ML-rev-vdW-DF2 predicts that Sr2Pr2SeS4 [P-3m1] (remark: 4f levels left out) has a predicted band gap Eg of 1.6 eV.